Within ML-r2SCAN meta-GGA, SrZrPd6 (#123) is found to have a plasma frequency ω_p of 3.78 eV.